A fitted model's guesses for real and hypothetical materials (not calculations):

Q: What does ML-r2SCAN+rVV10 with HSE06 band edges give for the Ca2SnO4 (101)/ZnTiO3 (10-14) interface?
A: The valence band discontinuity ΔEv (positive if higher in Ca2SnO4) is 0.43 eV.

Q: What does ML-r2SCAN give for the (001) surface of Y2CrAuC (space group P4/mmm)?
A: The work function is 3.67 eV.

Q: What does ML-r2SCAN+rVV10 with HSE06 band edges give for the BaO2 (110)/Ag3AsSe3 (11-20) interface?
A: The valence band discontinuity ΔEv (positive if higher in BaO2) is -1.24 eV.

Q: What does ML-r2SCAN give for the NbN/BAs (110) contact?
A: The interfacial energy γ is 0.95 J/m².

Q: What does ML-r2SCAN give for Pb2MoO4 (space group P1)?
A: The ε∞ (r2SCAN) is 8.6.

Q: What does ML-r2SCAN+rVV10 with HSE06 band edges give for GaSb (100) contacted by B13C2 (01-12) (remark: this method failed a lab check)?
A: The electron injection barrier is 0.68 eV.

Q: What does ML-r2SCAN give for ordered SrTi0.5Zr0.5O3 (space group P2_1/c) (remark: without LO-TO splitting)?
A: The ω_max(Γ) is 819 cm⁻¹.

Q: What does ML-r2SCAN give for Rb4Si5O12 (space group P42/n) (at 300 K)?
A: The lattice thermal conductivity without isotope scattering is 1.17 W m⁻¹ K⁻¹.

Task: estimate the ML-RPBE result for the (0001) face of Al2GeTe (space group R-3m).
Answer: DFT-RPBE adsorption energy E_ads of H 0.79 eV

Task: estimate the ML-r2SCAN+rVV10 result for Ba (110)/YTaO4 (010) (M′-fergusonite type) (remark: this method failed a lab check).
Answer: ideal work of separation 0.81 J/m²

Q: What does ML-r2SCAN+rVV10 give for a-Ge0.13Te0.61S0.26 (remark: a learned potential made the glass)?
A: The Young's modulus is 18.5 GPa.

Q: What does ML-r2SCAN+rVV10 with HSE06 band edges give for the BaNiF6 (10-10)/ScPdSb (100) interface?
A: The valence band discontinuity ΔEv (positive if higher in BaNiF6) is -3.78 eV.

Task: estimate the ML-r2SCAN+rVV10 result for Os (0001)/Ga2O3 (11−20) (corundum structure) (remark: this method failed a lab check).
Answer: ideal work of separation 2.01 J/m²

Task: estimate the ML-r2SCAN with HSE06's shift result for amorphous Al61Zr19Hf16Y4 oxynitride with 28% N (remark: a learned potential made the glass; this method failed a lab check).
Answer: predicted optical band gap (Tauc) 4.02 eV

Task: estimate the ML-r2SCAN+rVV10 result for a-In0.49Si0.21Sn0.16Zn0.14O1.61 (remark: a learned potential made the glass).
Answer: density 5.76 g/cm^3

Q: What does ML-r2SCAN+rVV10 give for K2SrPaS4 (space group P2/m)?
A: The electron effective mass m* is 3.8 m_e.